* Rb2NbSi3HSO13 (P-6c2, No. 188): ML-r2SCAN electronic permittivity by r2SCAN 2.7
* Zn2Si3F8 (P4332, No. 212): ML-r2SCAN electronic permittivity 2.6
* KMg2Cd2As3 (P-31c, No. 163): ML-r2SCAN electronic permittivity by r2SCAN 9
* Gd2As3S5O5 (C2/m, No. 12): ML-r2SCAN electronic permittivity by r2SCAN 4.9
* Ga5As5H5IBr4 (Cm, No. 8): ML-r2SCAN electronic permittivity by r2SCAN 6.0
* Y2Ti3O9 (C2/c, No. 15): ML-r2SCANh electronic permittivity 5.4
* ZnIn2S4 (I-4, No. 82): ML-HSE06 electronic permittivity 5.3
* Rb3BeCd3AgO7 (I-4): ML-r2SCAN electronic permittivity by r2SCAN 4.8
* Sr4HfO6 (P63/m): ML-r2SCAN electronic permittivity by r2SCAN 3.5
* Ho2SiO4Se (Pbcm, No. 57): ML-r2SCAN electronic permittivity 4.8
* Ca3Rh2O6 (I4/mmm): ML-r2SCANh electronic permittivity 5.5
* Ca3V3Ga3Cu2O16 (C2/c): ML-HSE06 electronic permittivity 4.2